Rough figures, taken from calculations and perturbed at random

1. HfO2 [Pca21], tantalum atom occupying a hafnium site next to an Y_Hf substitution: approximate HSE06 (+1/0) level measured from the valence band maximum -0.22 eV